Estimated by a model fitted to DFT

- PtGe2(110) deposited on RuO2(110): estimated r2SCAN+rVV10 work per unit area to separate the interface into two free surfaces 1.7 J m⁻²
- Fm-3m Cu(100) on Fd-3m YNi2(100): estimated r2SCAN+rVV10 work per unit area to separate the interface into two free surfaces 3.5 J m⁻²
- Pnma LaAsTe(101) on F-43m CuI(100): estimated r2SCAN+rVV10 work per unit area to separate the interface into two free surfaces 0.6 J m⁻²
- PdCoO2(01-15) deposited on Zr3GeO8(001): estimated r2SCAN+rVV10 (remark: this method failed a lab check: work of separation) work per unit area to separate the interface into two free surfaces 1.7 J m⁻²
- TaMoN(001) deposited on Ir(100): estimated r2SCAN+rVV10 work per unit area to separate the interface into two free surfaces 3.3 J m⁻²
- Ta3AlC2(0001) deposited on W2C(010): estimated r2SCAN+rVV10 work per unit area to separate the interface into two free surfaces 5.7 J m⁻²
- Fm-3m Fe3Al(100) on P-6m2 NbN(10-10): estimated r2SCAN+rVV10 work per unit area to separate the interface into two free surfaces 4.4 J m⁻²
- Ti3Se4(10-10) deposited on HgCdO2(11-1): estimated r2SCAN+rVV10 (remark: this method failed a lab check: work of separation) work per unit area to separate the interface into two free surfaces 1.6 J m⁻²